Properties predicted by machine learning

Within ML-r2SCAN meta-GGA, SiGeMo10P8 (space group Imm2) is found to have a Debye temperature of 540 K.
Within ML-r2SCAN meta-GGA, Y3Zr2Ti3N2 (space group R-3, no. 148) is found to have an elastic constant C12 of 61 GPa.
Within ML-r²SCAN+rVV10, Cr3YbNb4O16 (space group P2, no. 3) is found to have a cohesive energy E_c of 6.55 eV per atom.
shimazakiite-4O (dicalcium diborate) was studied in ML-r2SCAN meta-GGA, where its universal elastic anisotropy index equals 0.59.